Surrogate-model predictions

{"formula": "polar orthorhombic HfO2", "case": "In_Hf substitutional defect in the first coordination shell of an extra Hf atom between lattice sites", "xc": "ML-predicted HSE06", "binding energy (positive if they attract) (In_Hf(-1) + Hf_i(+3) → In_Hf–Hf_i(+2)) [eV]": 0.99}
{"formula": "cassiterite (SnO2)", "case": "Ga on Sn's site next to Ge on Sn's site", "xc": "ML-HSE06", "binding energy (positive if they attract) (Ga_Sn(0) + Ge_Sn(0) → Ga_Sn–Ge_Sn(0)) [eV]": 0.24}
{"formula": "monoclinic ZrO2", "sg": "P21/c", "case": "vacancy on the Zr sublattice directly beside the Ca_Zr substitutional defect", "xc": "surrogate HSE06", "defect-pair binding energy for Ca_Zr(0) + v_Zr(0) → Ca_Zr–v_Zr(0) [eV]": 1.23}
{"formula": "wurtzite GaN", "case": "Sc substituting for Ga with interstitial O as its nearest neighbour", "xc": "ML-estimated HSE06", "binding energy (positive if they attract) (between neutral defects) [eV]": 0.56}
{"formula": "cubic InP", "sg": "F-43m", "case": "Sn substituting for In next to the B_In substitutional defect", "xc": "ML-predicted HSE06", "binding energy at E_F = mid-gap [eV]": -0.03}
{"formula": "sphalerite ZnTe", "case": "one In atom in place of a host Zn atom immediately neighbouring one C atom in an interstitial position", "xc": "ML-HSE06", "complex binding energy, In_Zn(+1) + C_i(-1) → In_Zn–C_i(0) [eV]": 0.64}
{"formula": "cuprite Cu2O", "case": "Te_O-Cl_i pair", "xc": "ML-HSE06", "reaction energy gain for Te_O(0) + Cl_i(0) → Te_O–Cl_i(0) [eV]": 0.45}
{"formula": "bixbyite Sc2O3", "case": "nearest-neighbor pair of a C_i interstitial and a fluorine atom occupying an oxygen site", "xc": "surrogate HSE06", "binding energy of the +1 complex [eV]": 0.32}
{"formula": "bixbyite In2O3", "sg": "Ia-3", "case": "Ca_In-Cu_i pair", "xc": "estimated HSE06", "binding energy (attraction positive) for Ca_In(-1) + Cu_i(+1) → Ca_In–Cu_i(0) [eV]": 0.77}
{"formula": "zinc-blende SiC", "case": "carbon vacancy beside bismuth replacing a carbon atom", "xc": "ML-HSE06", "reaction energy gain for Bi_C(+1) + v_C(+2) → Bi_C–v_C(+3) [eV]": 0.69}
{"formula": "tetragonal SrTiO3", "case": "F_O substitutional defect and the Be_Sr substitutional defect on neighbouring sites", "xc": "ML-predicted HSE06", "binding energy of the +2 complex [eV]": 0.05}
{"formula": "β-Ga2O3", "case": "nearest-neighbor pair of a Sc atom occupying a Ga site and Be on the Ga site", "xc": "estimated HSE06", "E_B (neutral) [eV]": 0.09}
{"formula": "α-quartz SiO2", "sg": "P3221", "case": "Si monovacancy immediately neighbouring K at an interstitial site", "xc": "ML-estimated HSE06", "reaction energy gain for v_Si(-3) + K_i(+1) → v_Si–K_i(-2) [eV]": 5.12}
{"formula": "crystalline InGaZnO4, with Ga and Zn ordered in rows", "case": "Mn_Ga-W_In pair", "xc": "surrogate HSE06", "Fermi-level-dependent binding energy at mid-gap [eV]": 0.13}
{"formula": "c-Si", "case": "complex of Ni at an interstitial site and the Au-on-Si substitution at nearest-neighbour separation", "xc": "surrogate HSE06", "pair binding energy (Au_Si(-1) + Ni_i(0) → Au_Si–Ni_i(-1)) [eV]": 0.71}
{"formula": "Hf0.5Zr0.5O2 in hafnia's polar orthorhombic form, with Hf and Zr in alternate (001) planes", "case": "Ca replacing a Hf atom paired with a vacancy on the O site", "xc": "surrogate HSE06", "defect-pair binding energy for Ca_Hf(-2) + v_O(+1) → Ca_Hf–v_O(-1) [eV]": 0.89}
{"formula": "zinc-blende GaAs", "sg": "F-43m", "case": "Te atom occupying an As site paired with a Be_i interstitial", "xc": "ML-estimated HSE06", "binding energy (positive if they attract) (Fermi level at the valence band's top) [eV]": -0.81}
{"formula": "sinoite (Si2N2O)", "case": "C on N's site next to In on Si's site", "xc": "surrogate HSE06", "binding energy (positive if they attract) (between neutral defects) [eV]": 0.67}
{"formula": "zircon (ZrSiO4)", "case": "Ge substituting for Zr adjacent to one La atom in place of a host Si atom", "xc": "ML-estimated HSE06", "pair binding energy for a Fermi level at mid-gap [eV]": 0.89}
{"formula": "C", "sg": "Fd-3m", "case": "nearest-neighbour configuration of interstitial C and Ti on the C sublattice", "xc": "ML-predicted HSE06", "binding energy in the neutral charge state [eV]": 2.56}
{"formula": "wurtzite AlN", "sg": "P63mc", "case": "Zn atom occupying an Al site next to a Li interstitial", "xc": "estimated HSE06", "binding energy with pair and constituents neutral [eV]": 5.6}
{"formula": "quartz-type GeO2", "case": "single N atom replacing O directly beside Ti on the Ge sublattice", "xc": "ML-HSE06", "binding energy for E_F pinned at the host's own trapped hole's level [eV]": 0.81}
{"formula": "2H-MoS2", "case": "nearest-neighbour configuration of N substituting for S and the Ge-on-Mo substitution", "xc": "ML-HSE06", "binding energy (positive if they attract) (Ge_Mo(-1) + N_S(-1) → Ge_Mo–N_S(-2)) [eV]": -0.3}
{"formula": "HfSiO4", "sg": "I41/amd", "case": "C on Si's site next to C on Si's site", "xc": "ML-estimated HSE06", "association energy for C_Si(-2) + C_Si(-2) → C_Si–C_Si(-4) [eV]": -0.25}
{"formula": "α-Al2O3", "case": "Fe on Al's site next to Li on Al's site", "xc": "surrogate HSE06", "pair binding energy for a Fermi level at mid-gap [eV]": 0.26}
{"formula": "wurtzite ZnO", "case": "C_O-S_O pair", "xc": "surrogate HSE06", "neutral complex dissociation energy [eV]": 0.44}
{"formula": "rutile TiO2", "sg": "P42/mnm", "case": "nearest-neighbor pair of molybdenum at a titanium site and substitutional bromine on the oxygen sublattice", "xc": "surrogate HSE06", "binding energy (positive if they attract) (Br_O(+3) + Mo_Ti(+2) → Br_O–Mo_Ti(+5)) [eV]": -0.36}
{"formula": "In0.5Ga0.5As, with In and Ga in alternate (001) planes (the real alloy is mostly random)", "case": "Ti_Ga-H_i pair", "xc": "ML-predicted HSE06", "binding energy (positive if they attract) (Ti_Ga(+1) + H_i(+1) → Ti_Ga–H_i(+2)) [eV]": -0.24}
{"formula": "zinc-blende ZnS", "sg": "F-43m", "case": "one O atom in an interstitial position with the Sr_Zn substitutional defect as its nearest neighbour", "xc": "estimated HSE06", "binding energy (positive if they attract) (between neutral defects) [eV]": 0.42}
{"formula": "rock-salt MgO", "case": "complex of a Cd_Mg substitution and an extra, interstitial F atom", "xc": "ML-predicted HSE06", "equilibrium binding energy at mid-gap [eV]": 0.18}
{"formula": "bulk hexagonal BN", "case": "F on N's site next to Si on B's site", "xc": "ML-HSE06", "pair binding energy at total charge +3 [eV]": -1.57}